Estimates, from a fitted model

Columns: ML-estimated formation enthalpy [eV/atom]; ML-estimated elastic modulus E [GPa]; ML-estimated thermal conductivity [W/m·K]
GdP₂ (gadolinium phosphide): -1.18, 120, 2.87
Li₃GdBr₆ (lithium gadolinium bromide): -1.95, 27.7, 0.79
Mg-Pd compound Mg₅₄Pd₁₇: -0.40, 58, 68
triclinic K₂Si₄Te₉ [P1̄]: -0.44, 21.4, 1.07
CaBi₂S₄ (calcium bismuth sulfide): -0.88, 54, 0.91
BaMnRuO₆ (barium manganese ruthenium oxide): -1.88, 92, 3.33
CoH₂Se₆: -0.15, 31.5, 1.90
CaCl: -2.10, 43.7, 32.3